Formula & Method & Electron Schottky barrier [eV] \\
\hline
V(110)/Sb2O3(100) & ML-r2SCAN+rVV10 with HSE06 band edges & 1.0 \\
Pb(111) on YAlO3(100) (orthorhombic perovskite structure) & ML-r2SCAN+rVV10 with HSE06 band edges & 3.1 \\